Estimates from a network trained on simulations for known or invented materials (not simulated directly):

Calculations on MnNb2CoAu2S8 (space group Imma) with ML-r²SCAN+rVV10 yield a compression modulus of 87 GPa.
Calculations on the junction between In0.8125Al0.1875P and ZnS0.0625Se0.9375 on GaAs(001) with ML-HSE06 + spin-orbit coupling (remark: this method failed a lab check) yield a CBM of ZnS0.0625Se0.9375 relative to In0.8125Al0.1875P of 0.03 eV.
With ML-HSE06, we obtain for a Si_As center in MgAs2 (space group I4122) (remark: further charges may be stable) a transition level ε(0/−1) measured from the VBM of 0.62 eV.
With ML-r²SCAN, we obtain for the crystalline Ta3YC4–alumina interface, interfacial oxygen 7 nm⁻² (remark: a learned potential made the glass) an unrelaxed work of separation of 1.95 J m-2.
Calculations on a trigonal magnesium iodide (0001)/zinc-blende zinc telluride (100) junction with ML-r²SCAN+rVV10 with HSE06 band edges yield a VBM of MgI2 relative to ZnTe of -2.17 eV.
With ML-r²SCAN+U, we obtain for Ti2CrRhO6 (space group Cm) (remark: without LO-TO splitting) a highest Γ-point phonon frequency of 711 cm-1.
Calculations on the junction between indium arsenide and Al0.4375Ga0.5625As0.5625Sb0.4375 on InP(110) with ML-HSE06 + spin-orbit coupling (remark: this method failed a lab check) yield a CBM of Al0.4375Ga0.5625As0.5625Sb0.4375 relative to InAs of 0.90 eV.
With ML-r²SCAN, we obtain for Nb4Ru5Ir(1 0 -1) (space group P-1) a surface energy of 2.64 J m-2.
With ML-r²SCAN, we obtain for amorphous Ga-Si-O (cation ratio Ga:Si = 86:14) (remark: a learned potential made the glass) a static dielectric constant of 10.0.
With ML-r²SCAN, we obtain for CaAg2S2(1 0 1) (space group I41/amd) a surface energy of 0.51 J m-2.
Calculations on TiTaGaC (space group P-3m1) with ML-r²SCAN yield a compression modulus of 180 GPa.
Calculations on Al2Zr2O7 (space group Fd-3m) with ML-r²SCAN yield an ε∞ of 4.58.
Calculations on a tetragonal zinc tin phosphide (110)/hexagonal molybdenum diselenide (0001) junction with ML-r²SCAN+rVV10 with HSE06 band edges yield a VBM of ZnSnP2 relative to MoSe2 of -0.16 eV.
With ML-r²SCAN, we obtain for LaMg8Al4 (space group Cm) a plasma frequency ωp of 3.89 eV.
Calculations on MgCd3S4 (space group P-43m) with ML-r²SCAN+rVV10 yield an orientation-averaged linear expansion coefficient α(300 K) of 3.8 ×10⁻⁶ K⁻¹.
With ML-r²SCAN, we obtain for NbFeCoGe (space group F-43m) a compression modulus of 211 GPa.